At the ML-DFT-r2SCAN level, Ho2Ca6Ru (Fm-3m) shows a VLT (10 nm film) of 42.9 %.

At the ML-DFT-r2SCAN level, F2Pd3InAs4 (Pm) shows a position of the reflectivity dip of 584 nm.

According to ML-DFT-r2SCAN, EuCu2P2 (I4/mmm) has an Im ε_inter at ħω = 3 eV of 12.1.

At the ML-DFT-r2SCAN level, Al6V2GePtRh6 (P4/mmm) shows a maximum integrated spin magnetization within an atomic sphere of 1.84 μ_B.

At the ML-DFT-r2SCAN level, NiMoN2 (P-6m2) shows a volume per atom of 9.58 Å3/atom.

At the ML-DFT-r2SCAN level, the (10-11) surface of Sc2(CN2)3 (R-3c) (from the bulk band edges) shows an electron affinity of 3.55 eV.

According to ML-DFT-r2SCAN, NiRu3P2 (Pmc2_1) has an E_form (SOC) of -0.46 eV per atom.

At the ML-DFT-r2SCAN level, Y2NiGeSn5 (Cmcm) shows a DOS at the Fermi level of 0.354 per eV per atom.

At the ML-r2SCAN+rVV10 level, Ir(111) bonded to LiF(001) (remark: this method failed a lab check) shows a work of adhesion Wad (at most 2γ_metal) of 0.429 J/m².

According to ML-DFT-r2SCAN, KH2PO4 (Fdd2) (evaluated at temperature T = 300 K) has a median vg (heat carriers) of 2.42 km/s.

According to ML-DFT-r2SCAN, Ni6GaAl (P4/mmm) has a position of the reflectivity dip of 553 nm.

According to ML-DFT-r2SCAN, YMnIr2 (P4/mmm) has a 450 nm reflectance of 53.1 %.

According to ML-DFT-r2SCAN, Ga6TaIn5 (Cmmm) has an E_form (SOC) of 0.08 eV per atom.

At the ML-r2SCAN+rVV10 level, the cubic MgIn2S4(100)/GeO(001) [P4/nmm] interface shows a shortest distance across the interface of 2.80 Å.

According to ML-DFT-r2SCAN, Ca3Mg (Cmcm) has a perceptual lightness L* of 88.2.

According to ML-r2SCAN+rVV10 and r2SCAN, WTiSeS3 (P-6m2) has a largest thin-film piezoelectric coefficient e31,f of 0.084 C/m².